Machine-learning estimates (not simulated directly)

## AlP/In0.25Ga0.75As0.25P0.75 heterojunction, coherently strained to (001)-oriented GaAs
ML-HSE06 with spin–orbit coupling results
estimated energy gap of AlP: 1.88 eV

## Ge/Si0.8125Ge0.1875 on GaAs(001)
ML-HSE06 with spin–orbit coupling results
estimated energy gap of Ge: 0.71 eV

## Ge/Si0.46875Ge0.53125 on Al0.9375Ga0.0625As(110)
ML-HSE06 with spin–orbit coupling results
estimated energy gap of Ge: 0.66 eV

## In0.3125Ga0.6875As0.4375P0.5625/AlAsP (18.75% P) heterojunction, coherently strained to (001)-oriented GaAs
ML-HSE06 with spin–orbit coupling results
estimated energy gap of In0.3125Ga0.6875As0.4375P0.5625: 1.53 eV

## Hg0.375Cd0.625Te/ZnSe on Zn0.0625Cd0.9375Te(001)
ML-HSE06 with spin–orbit coupling results
estimated energy gap of Hg0.375Cd0.625Te: 0.544 eV

## In0.3125Ga0.6875As0.25Sb0.75/InAlP (75% In) heterojunction, coherently strained to (001)-oriented GaAs
ML-HSE06 with spin–orbit coupling results
estimated energy gap of In0.3125Ga0.6875As0.25Sb0.75: 0.344 eV

## InGaP (93.75% In)/HgMgS (25% Hg) heterojunction, coherently strained to (001)-oriented GaSb
ML-HSE06 with spin–orbit coupling results
estimated energy gap of In0.9375Ga0.0625P: 0.89 eV

## GaAs0.875P0.125/GaAs0.1875P0.8125 on GaAs(001)
ML-HSE06 with spin–orbit coupling results
estimated energy gap of GaAs0.875P0.125: 1.41 eV

## AlGaP (56.25% Al)/AlGaP (37.5% Al) heterojunction, coherently strained to (001)-oriented Al0.75Ga0.25P
ML-HSE06 with spin–orbit coupling results
estimated energy gap of Al0.5625Ga0.4375P: 2.23 eV

## ZnS0.25Se0.6875Te0.0625/In0.6875Ga0.3125As0.125P0.875 on In0.125Ga0.875P(001)
ML-HSE06 with spin–orbit coupling results
estimated energy gap of ZnS0.25Se0.6875Te0.0625: 2.28 eV

## Al0.5Ga0.5Sb/In0.125Al0.875As0.5625Sb0.4375 on GaAs(001)
ML-HSE06 with spin–orbit coupling results
estimated energy gap of Al0.5Ga0.5Sb: 0.58 eV

## AlAsP (81.25% P)/AlAsP (93.75% P) heterojunction, coherently strained to (001)-oriented GaAs
ML-HSE06 with spin–orbit coupling results
estimated energy gap of AlAs0.1875P0.8125: 1.86 eV

## InGaAs (56.25% In)/In0.3125Al0.125Ga0.5625As0.9375P0.0625 heterojunction, coherently strained to (001)-oriented InP
ML-HSE06 with spin–orbit coupling results
estimated energy gap of In0.5625Ga0.4375As: 0.60 eV

## AlSb/Hg0.3125Mg0.6875S0.5Te0.5 on AlSb(001)
ML-HSE06 with spin–orbit coupling results
estimated energy gap of AlSb: 1.56 eV

## ZnCdSe (68.75% Zn)/ZnSe heterojunction, coherently strained to (110)-oriented In0.9375Ga0.0625P
ML-HSE06 with spin–orbit coupling results
estimated energy gap of Zn0.6875Cd0.3125Se: 1.83 eV

## InGaAs (37.5% In)/InAsP (93.75% P) heterojunction, coherently strained to (001)-oriented GaAs
ML-HSE06 with spin–orbit coupling results
estimated energy gap of In0.375Ga0.625As: 0.82 eV

## GaAs/In0.125Ga0.875As0.6875Sb0.3125 heterojunction, coherently strained to (001)-oriented InP
ML-HSE06 with spin–orbit coupling results
estimated energy gap of GaAs: 0.65 eV

## In0.1875Al0.25Ga0.5625As/In0.625Al0.375As0.375P0.625 heterojunction, coherently strained to (001)-oriented InP
ML-HSE06 with spin–orbit coupling results
estimated energy gap of In0.1875Al0.25Ga0.5625As: 1.03 eV

## In0.3125Al0.6875As0.6875P0.3125/In0.125Ga0.875As0.875P0.125 heterojunction, coherently strained to (001)-oriented InP
ML-HSE06 with spin–orbit coupling results
estimated energy gap of In0.3125Al0.6875As0.6875P0.3125: 1.74 eV

## In0.6875Ga0.3125As0.8125P0.1875/In0.4375Ga0.5625As0.75Sb0.25 heterojunction, coherently strained to (001)-oriented GaSb
ML-HSE06 with spin–orbit coupling results
estimated energy gap of In0.6875Ga0.3125As0.8125P0.1875: 0.315 eV

## GaSb/In0.375Al0.625As0.9375P0.0625 heterojunction, coherently strained to (001)-oriented In0.3125Ga0.6875As
ML-HSE06 with spin–orbit coupling results
estimated energy gap of GaSb: 0.58 eV

## InGaAs (68.75% In)/AlAsSb (25% Sb) heterojunction, coherently strained to (001)-oriented GaAs
ML-HSE06 with spin–orbit coupling results
estimated energy gap of In0.6875Ga0.3125As: 0.523 eV

## ZnCdTe (6.25% Zn)/ZnMgTe (6.25% Zn) heterojunction, coherently strained to (110)-oriented CdTe
ML-HSE06 with spin–orbit coupling results
estimated energy gap of Zn0.0625Cd0.9375Te: 1.27 eV

## Si0.15625Ge0.8125Sn0.03125/SiGe (68.75% Ge) heterojunction, coherently strained to (001)-oriented Ge
ML-HSE06 with spin–orbit coupling results
estimated energy gap of Si0.15625Ge0.8125Sn0.03125: 0.81 eV